Estimates, from a fitted model

compound | ML-estimated band gap [eV]
Co3AsSe4Br (P63mc) | 1.41
Sr0.4Ca1.6VO4 | 0.91
La2O2.8Te0.2 | 4.01
In1.84Sn0.16O3 (R-3c) | 3.61
Tb4GaPO9 | 5.02
DyCuZnS3 | 2.30
LaEuO3 | 3.63
BaAl2S4 | 5.01
Cs5RhO4 (Pmmn) | 1.31
CsZnN | 1.41
ZrCl4O12 | 5.89
DyH3 | 2.55
RhAgS2 | 1.09
CsSbS5.7Se0.3 | 2.20
Ga0.83Y0.17P | 1.76
Zr6BCl12 | 1.29